Within ML-HSE06, Cs₂SrF₄ (cesium strontium fluoride) (#82) is found to have an estimated energy band gap of 7.65 eV.